Machine-learning estimates, not calculations

When Ru5Si3(110) on an AlP(110) substrate is calculated with ML-predicted r2SCAN+rVV10 (remark: this method failed a lab check: work of separation), the interfacial work of separation is 3.26 J m⁻².